Estimates for ideal, clean interfaces

Pmmn TaNi3(001) on C2/m Ni3Sn4(100); estimated r2SCAN+rVV10; W_sep: 3.56 J/m^2
Fd-3m Gd2Ti2O7(100) on Pnma Sr3SiO(010); estimated r2SCAN+rVV10; W_sep: 2.17 J/m^2